Neural-network predictions (not simulated directly):

Calculations on MnAu$_{2}$Sc$_{5}$ [P321, #150] with ML-r2SCAN yield a formation energy per atom including spin-orbit coupling of -0.56 eV atom⁻¹.